# Approximate values from a learned model for possibly hypothetical materials

We ran ML-DFT-HSE06 on the Rb vacancy in triclinic Rb4Hf5O12 (rubidium hafnium oxide) [P-1] (remark: further charges may be stable) and found that its transition level above valence band (+1/0) is 0.46 eV.

When a-FeZrB (atomic ratio Fe:Zr:B = 70:10:20) is calculated with ML-DFT-r2SCAN (remark: a learned potential made the glass; the modulus is about 15% above a fully relaxed glass's), the Young's modulus is 157 GPa.